Surrogate-model predictions

tetragonal SrTiO3, P_Sr-Sc_Ti pair by ML-predicted HSE06 -> energy gain upon P_Sr(+3) + Sc_Ti(-1) → P_Sr–Sc_Ti(+2) 0.27 eV
zinc-blende ZnTe, Zn-site Ag with an adjacent Zn vacancy with charge -3 by ML-predicted r2SCAN -> migration enthalpy 1.29 eV
β-Ga2O3, Mo_i(+3) by ML-predicted r2SCAN -> energy barrier for diffusion (excluding formation) 1.46 eV
WSe2 (P63/mmc), Ca migration by the interstitial mechanism, bulk 2H, charge +2 by surrogate r2SCAN -> activation energy for migration 1.48 eV
4H-SiC, La_C-V_C pair [+3] by ML-estimated HSE06 -> migration barrier 5.59 eV
orthorhombic NiSi, Cu_Si with a neighbouring V_Si by estimated r2SCAN -> migration barrier 1.62 eV
rutile (TiO2), extra, interstitial C atom next to a Li interstitial by surrogate HSE06 -> binding energy of the pair in charge state +3 0.2 eV
theta-Al2O3, Zn substituting for Al as a nearest neighbour of Cu at a site normally held by Al by surrogate HSE06 -> neutral complex dissociation energy 0.36 eV
polar orthorhombic HfO2, Bi_i carrying total charge +5 by ML-estimated HSE06 -> migration energy 2.71 eV
beta-Si3N4, O at a N site next to Zr substituting for Si by ML-estimated HSE06 (remark: shallow levels aren't counted) -> (-1/-3) level measured from the valence band maximum 4.64 eV
hexagonal GaN, complex of As substituting for Ga and Y replacing a Ga atom by ML-predicted HSE06 -> binding energy of the 0 complex 0.34 eV
alpha-quartz SiO2 (P3221), N-on-O substitution and Fe occupying one Si site on neighbouring sites by ML-predicted HSE06 -> binding energy (positive if they attract) (Fe_Si(-1) + N_O(-1) → Fe_Si–N_O(-2)) -1.48 eV
litharge-type SnO, 1NN complex of N occupying one O site with interstitial H by surrogate HSE06 -> binding energy with the Fermi level at the conduction band's bottom 1 eV
wurtzite ZnO (P63mc), Ag occupying one Zn site and Ga at a site normally held by O on neighbouring sites by ML-predicted HSE06 (remark: shallow levels aren't counted) -> energy of the +2/+1 transition above the valence band top 1.58 eV
monoclinic ZrO2, Si on O's site next to Sr on Zr's site by ML-HSE06 (remark: shallow levels aren't counted) -> thermodynamic charge transition level (-1/-2) from the valence band 3.42 eV
wurtzite AlN (P63mc), interstitial H next to interstitial O by ML-HSE06 (remark: shallow levels aren't counted) -> +1/-1 transition level relative to the CBM (downward) 3.29 eV
c-Si, interstitial O immediately neighbouring a single Cl interstitial by surrogate HSE06 -> Fermi-level-dependent binding energy at the valence band's top 0.72 eV
BAs (F-43m), substitutional Ca on the B sublattice diffusing with a B vacancy [+2], zinc-blende by ML-estimated r2SCAN -> long-range migration barrier 3.53 eV
zinc-blende AlAs, substitutional C on the As site as a nearest neighbour of substitutional S on the As site by ML-HSE06 -> binding energy (positive if they attract) (C_As(-1) + S_As(+1) → C_As–S_As(0)) 0.36 eV
MgO (Fm-3m), P interstitial [+5], rock-salt by estimated HSE06 -> energy barrier for diffusion (excluding formation) 3.38 eV
zinc-blende ZnSe, N_Se-O_Se pair by ML-estimated HSE06 -> binding energy (positive if they attract) (N_Se(-1) + O_Se(0) → N_Se–O_Se(-1)) 0.1 eV
tungstenite (WS2) (P63/mmc), V_S-Na_i complex by surrogate HSE06 (remark: shallow levels aren't counted) -> ε(+1/0) − E_V 0.51 eV
InP, Y interstitial [+3], zinc-blende by ML-predicted HSE06 -> migration barrier 1.63 eV
cubic CaF2, Mg on the Ca site paired with an extra, interstitial O atom by ML-HSE06 (remark: shallow levels aren't counted) -> (+1/0) level measured from the valence band maximum 1.5 eV